At the ML-r2SCAN+rVV10 with HSE06 band edges level, Pm-3m TmAu(110) on Pnnm FeP2(010) (remark: this method failed a lab check; 4f levels left out) shows a Schottky barrier height for electrons of 0.36 eV. According to ML-r2SCAN+rVV10 with HSE06 band edges, the trigonal Ta2C (0001)/rhombohedral RbPrSe2 (10-14) interface (remark: this method failed a lab check; 4f levels left out) has a Schottky barrier height for electrons of 0.23 eV. At the ML-r2SCAN+rVV10 with HSE06 band edges level, the hexagonal NbN (10-10)/M'-GdTaO4 (001) interface, coincidence cell 3 (remark: this method failed a lab check; 4f levels left out) shows a Schottky barrier height for electrons of 2.37 eV. According to ML-r2SCAN+rVV10 with HSE06 band edges, the orthorhombic W2C (101)/skutterudite CoSb3 (110) interface (remark: this method failed a lab check) has a Schottky barrier height for electrons of 0.59 eV. According to ML-r2SCAN+rVV10 with HSE06 band edges, the tetragonal Ta4N5 (001)/cubic BeS (110) interface (remark: this method failed a lab check) has a Schottky barrier height for electrons of 1.32 eV. At the ML-r2SCAN+rVV10 with HSE06 band edges level, the hexagonal CuS (0001)/cubic KTaO3 (100) interface (remark: this method failed a lab check) shows a Schottky barrier height for electrons of 0.06 eV. According to ML-r2SCAN+rVV10 with HSE06 band edges, the D03 Fe3Al (100)/hexagonal SrCuAs (0001) interface (remark: this method failed a lab check) has a Schottky barrier height for electrons of 0.74 eV. According to ML-r2SCAN+rVV10 with HSE06 band edges, the cubic FeCo (110)/hexagonal Si3N4 (10-10) interface (remark: this method failed a lab check) has a Schottky barrier height for electrons of 3.74 eV.